Estimates for ideal, clean interfaces

[ML-predicted r²SCAN+rVV10] Pm-3m FeCo(110) on Pca21 HfO2(110) (remark: this method failed a lab check: work of separation): interfacial work of separation = 2.11 J/m2
[ML-predicted r²SCAN+rVV10] YNiSb(110) [F-43m] covered by HoHg(110) [Pm-3m] (remark: this method failed a lab check: work of separation): interfacial work of separation = 2.14 J/m2
[ML-predicted r²SCAN+rVV10] Ba2HfS4(110) [I4/mmm] covered by Ag(110) [Fm-3m] (remark: this method failed a lab check: work of separation): interfacial work of separation = 0.79 J/m2
[ML-predicted r²SCAN+rVV10] Nb(100) [Im-3m] covered by BiTi8O7(010) [Cmmm]: interfacial work of separation = 2.48 J/m2
[ML-predicted r²SCAN+rVV10] YAlO3(001) [Pnma] covered by Na(110) [Im-3m] (remark: this method failed a lab check: work of separation): interfacial work of separation = 0.61 J/m2
[ML-predicted r²SCAN+rVV10] YZn(100) [Pm-3m] covered by CuAu(110) [P4/mmm]: interfacial work of separation = 3.21 J/m2
[ML-predicted r²SCAN+rVV10] Pm-3m YB6(111) on I41md NbP(101): interfacial work of separation = 2.05 J/m2
[ML-predicted r²SCAN+rVV10] BaHCl(001) [P4/nmm] covered by RbF(100) [Fm-3m]: interfacial work of separation = 0.22 J/m2
[ML-predicted r²SCAN+rVV10] FeAs2(101) [Pnnm] covered by CoO(100) [Fm-3m]: interfacial work of separation = 1.1 J/m2
[ML-predicted r²SCAN+rVV10] P63/mmc Lu(0001) on Fm-3m Na2Se(111) (remark: this method failed a lab check: work of separation): interfacial work of separation = 0.59 J/m2
[ML-predicted r²SCAN+rVV10] BaTiO3(100) [Amm2] covered by Au(110) [Fm-3m] (remark: this method failed a lab check: work of separation): interfacial work of separation = 1.05 J/m2
[ML-predicted r²SCAN+rVV10] V(110) on ZnF2(100) (rutile structure) (remark: this method has passed no lab check, and failed one on pairs that react): interfacial work of separation = 2.57 J/m2
[ML-predicted r²SCAN+rVV10] WC(10-10) [P-6m2] covered by IrGe(101) [Pnma]: interfacial work of separation = 3.5 J/m2
[ML-predicted r²SCAN+rVV10] WB2(0001) [P63/mmc] covered by Zr2Ni(211) [I4/mcm]: interfacial work of separation = 5.31 J/m2
[ML-predicted r²SCAN+rVV10] BaSnO3(110) [Pm-3m] covered by HfTe3(001) [P21/m] (remark: this method failed a lab check: work of separation): interfacial work of separation = 0.68 J/m2
[ML-predicted r²SCAN+rVV10] PdTe(0001) [P63/mmc] covered by VN(100) [Fm-3m]: interfacial work of separation = 1.49 J/m2
[ML-predicted r²SCAN+rVV10] Ba2ZrS4(001) [I4/mmm] covered by NbB(010) [Cmcm] (remark: this method failed a lab check: work of separation): interfacial work of separation = 1.56 J/m2
[ML-predicted r²SCAN+rVV10] LaCrO3(001) [Pnma] covered by AlInP2(100) [P-4m2] [zincblende (110)]: interfacial work of separation = 2.1 J/m2
[ML-predicted r²SCAN+rVV10] ZrGe2(010) [Cmcm] covered by Ag(100) [Fm-3m]: interfacial work of separation = 2.33 J/m2
[ML-predicted r²SCAN+rVV10] CuAlS2(101) [I-42d] covered by PtP2(110) [Pa-3]: interfacial work of separation = 1.24 J/m2
[ML-predicted r²SCAN+rVV10] Pm-3m Ba3SnO(100) on P63/mmc LiO(0001) (remark: this method failed a lab check: work of separation): interfacial work of separation = 1.57 J/m2
[ML-predicted r²SCAN+rVV10] SnO2(100) [P42/mnm] covered by LaSe(100) [Fm-3m] (remark: this method failed a lab check: work of separation): interfacial work of separation = 2.53 J/m2
[ML-predicted r²SCAN+rVV10] NaErS2(10-14) [R-3m] covered by FeB(210) [Pnma] (remark: this method failed a lab check: work of separation): interfacial work of separation = 1.19 J/m2
[ML-predicted r²SCAN+rVV10] Pm-3m NdHg(111) on P-31m SrSb2O6(11-20) (remark: this method failed a lab check: work of separation): interfacial work of separation = 3.39 J/m2
[ML-predicted r²SCAN+rVV10] RbTbS2(10-11) [R-3m] covered by Ta2Si(101) [I4/mcm] (remark: this method failed a lab check: work of separation): interfacial work of separation = 1.11 J/m2
[ML-predicted r²SCAN+rVV10] GaSe(0001) [P63/mmc] covered by YGe3(010) [Cmcm] (remark: this method failed a lab check: work of separation): interfacial work of separation = 1.01 J/m2
[ML-predicted r²SCAN+rVV10] P63/mcm Sc5Si3(10-10) on Fm-3m ScAs(100): interfacial work of separation = 1.94 J/m2
[ML-predicted r²SCAN+rVV10] BaZrO3(110) [Pm-3m] covered by Ti3Al(20-21) [P63/mmc] (remark: this method failed a lab check: work of separation): interfacial work of separation = 2.11 J/m2
[ML-predicted r²SCAN+rVV10] Ag2F(01-11) [P-3m1] covered by Mo2B(001) [I4/mcm]: interfacial work of separation = 2.99 J/m2
[ML-predicted r²SCAN+rVV10] R-3c AlF3(10-11) on R-3c NaNO3(0001): interfacial work of separation = 0.81 J/m2
[ML-predicted r²SCAN+rVV10] P4/mcc NbTe4(110) on Pm-3m TiIr3(110): interfacial work of separation = 2.3 J/m2
[ML-predicted r²SCAN+rVV10] BeO(11-20) [P63mc] covered by Al(100) [Fm-3m] (remark: this method failed a lab check: work of separation): interfacial work of separation = 0.52 J/m2